crystal & symmetry & functional & formation energy [eV/atom] \\
\hline
rhombohedral Hf$_{5}$Mg$_{10}$Mn$_{3}$Ni$_{2}$ & #166 & ML-r2SCAN & -0.02 \\